Machine-learning estimates for materials that may not exist.

Task: estimate the ML-r²SCAN result for the Nb4CP3(10-12) surface (P63/mmc, no. 194).
Answer: workfunction 3.9 eV

Q: What does ML-HSE06 give for CuMnSiO4 (F222)?
A: The average electron effective mass is 4 m₀.

Task: estimate the ML-r²SCAN+rVV10 result for a-Ca61Te17Se22 (at.%) (remark: a learned potential made the glass).
Answer: ΔEf -1.2 eV per atom

Q: What does an ML model of the study of a defect (r²SCAN, against HSE06's band edges) give for an Al-on-Si substitution in La2Si2O7 (lanthanum pyrosilicate) (Fd-3m, no. 227) (remark: further charges may be stable)?
A: The mid-gap defect formation energy in the most favourable chemical-potential limit is -1.2 eV.